Machine-learning estimates, not calculations

A pair made of a Li-on-Hf substitution and a Si-on-Hf substitution in monoclinic hafnia (P2_1/c, #14) was studied in estimated hybrid DFT (HSE06), where its E_bind (positive if bound) for Fermi energy at the conduction band edge equals -0.39 eV.